# Learned estimates of DFT results for known or invented materials (not first-principles results)

BaV(PO4)2 (space group P-1) | ML-HSE | estimated minimum direct band gap: 2.98 eV
KRhSe2 (space group R-3m) | ML-r2SCANh | estimated minimum direct band gap: 1.86 eV
ZnMoO2F4 (space group Pmn2_1) | ML-HSE | estimated minimum direct band gap: 4.77 eV
Zn3Fe4W6O24 (space group P-1) | ML-HSE | estimated minimum direct band gap: 1.74 eV
KPuS2 (space group R-3m) | ML-HSE | estimated minimum direct band gap: 2.33 eV
Rb2CeCdO4 (space group P2/m) | ML-r²SCAN | estimated minimum direct band gap: 2.29 eV
LiIn3Ni4Sn3O14 (space group C2/c) | ML-r²SCAN | estimated minimum direct band gap: 0.55 eV
MgSc2S4 (space group Cm) | ML-HSE | estimated minimum direct band gap: 2.47 eV
KScCF6 (space group P2_1/c) | ML-HSE | estimated minimum direct band gap: 7.42 eV
Te3S (space group P3121) | ML-HSE | estimated minimum direct band gap: 1.02 eV
Zn2SnSiN4 (space group Pmn2_1) | ML-HSE | estimated minimum direct band gap: 2.54 eV
Li7Y2Al7Hg14S31 (space group I-42m) | ML-r²SCAN | estimated minimum direct band gap: 1.63 eV
indium fluoride (InF3) (space group Immm) | ML-r²SCAN | estimated minimum direct band gap: 5.09 eV
C8H7N3O4 (space group P-1) | ML-r²SCAN | estimated minimum direct band gap: 2.50 eV
C11H9BrY2O2 (space group P-1) | ML-r2SCAN+rVV10 | estimated minimum direct band gap: 3.03 eV
Li3ScSe4 (space group P-43m) | ML-GGA-PBEsol | estimated minimum direct band gap: 1.10 eV
CsAsP2 (space group Pnma) | ML-HSE | estimated minimum direct band gap: 1.98 eV
MgMnNbAlO6 (space group P-1) | ML-HSE | estimated minimum direct band gap: 3.50 eV
Sr3MnTi2O9 (space group P6_3mc) | ML-HSE | estimated minimum direct band gap: 3.39 eV
Ba2LaAgTe4 (space group P2/m) | ML-HSE | estimated minimum direct band gap: 1.56 eV
Be5TiN4 (space group Pmmn) | ML-HSE | estimated minimum direct band gap: 1.70 eV
FeSF (space group Pmc2_1) | ML-r2SCAN+U | estimated minimum direct band gap: 1.18 eV
Cs6LiTl5Sn7 (space group P1) | ML-r²SCAN | estimated minimum direct band gap: 0.96 eV
BaIrAs2O8 (space group P-3) | ML-HSE | estimated minimum direct band gap: 1.70 eV
Mg8S5O16 (space group Cmc2_1) | ML-HSE | estimated minimum direct band gap: 4.05 eV
Rb2ZnGeS4 (space group Fddd) | ML-r2SCAN+rVV10 | estimated minimum direct band gap: 3.11 eV
K2GeOS2 (space group C2/m) | ML-HSE | estimated minimum direct band gap: 4.13 eV
RbNbBr6 (space group F-43m) | ML-r2SCAN+rVV10 | estimated minimum direct band gap: 1.60 eV
NH4PdCl3 (space group P-4m2) | ML-r²SCAN | estimated minimum direct band gap: 0.67 eV
InSn2SbS5 (space group Cmc2_1) | ML-r2SCAN+rVV10 | estimated minimum direct band gap: 1.36 eV
Mn4TeSe2S (space group P-6m2) | ML-r²SCAN | estimated minimum direct band gap: 0.97 eV
Na7Be4AgSn4Te16 (space group R3c) | ML-r2SCAN+rVV10 | estimated minimum direct band gap: 1.08 eV